Surrogate-model predictions

With ML-predicted HSE06, we obtain for interstitial vanadium (V, which isn't a vacancy) next to interstitial vanadium (V, which isn't a vacancy) in diamond cubic Si (Fd-3m) a pairing energy for (vanadium_{i}-vanadium_{i})²⁺ from vanadium_{i}¹⁺ + vanadium_{i}¹⁺ (positive = bound) of 0.7 eV.

With ML-estimated HSE06, we obtain for the Al_{Sc}–La_{Sc} pair in C-type Sc2O3 (remark: shallow levels aren't counted) a charge-state transition level (1+/0) referenced to the VBM of 0.69 eV.

Calculations on chromium diffusing interstitially in rutile GeO2 (q=+3) with estimated r2SCAN yield a migration barrier of 1.49 eV.

With estimated r2SCAN, we obtain for diffusion of silicon-site lanthanum via silicon vacancies in fluorite-type NiSi2 a migration barrier of 2.22 eV.